Machine-learning estimates, not calculations

Crystal & Theory & Remark & W_sep [J/m²] \\
\hline
Pm-3n Nb3Pt(111) on I4/mcm Ir3Si(001) & ML-estimated r2SCAN+rVV10 & - & 5.34 \\
ZnGeN2(010) with a KLaO2(10-14) overlayer & ML-estimated r2SCAN+rVV10 & - & 1.61 \\
P212121 Ag2GeO3(001) on Fm-3m BaSe(100) & ML-estimated r2SCAN+rVV10 & - & 1.14 \\
Pm-3m CoAl(111) on I4/mmm Th2N2Te(101) & ML-estimated r2SCAN+rVV10 & this method failed a lab check: work of separation & 2.08 \\
Ba2NF(10-14) with a MgSe(100) overlayer & ML-estimated r2SCAN+rVV10 & - & 1.03 \\
Bi2O3(10-1) with a Mo2B(001) overlayer & ML-estimated r2SCAN+rVV10 & this method failed a lab check: work of separation & 1.76 \\
Cu2HgSiSe4(110) with a NiSi(011) overlayer & ML-estimated r2SCAN+rVV10 & this method failed a lab check: work of separation & 1.06 \\
BaNiO3(11-20) with a Ca3PN(100) overlayer & ML-estimated r2SCAN+rVV10 & - & 1.76 \\
TbN(100) with a W2C(111) overlayer & ML-estimated r2SCAN+rVV10 & this method failed a lab check: work of separation & 3.18 \\
Ir(001)–4H-structured SiC(10−10) interface & ML-estimated r2SCAN+rVV10 & this method failed its lab check & 4 \\
XeF4(10-2) with a KTaO3(110) overlayer & ML-estimated r2SCAN+rVV10 & - & 1.86 \\
P63/mmc Tm(10-11) on Pm-3m YbHg(110) & ML-estimated r2SCAN+rVV10 & - & 2.18 \\